Estimated by a model fitted to DFT

| Crystal | Method | Remark | Separation work [J/m²] |
|---|---|---|---|
| La(111) on CaCO3(10−14) (calcite structure) | ML-predicted r2SCAN+rVV10 | this method failed a lab check: a work of adhesion's change between two substrates | 0.84 |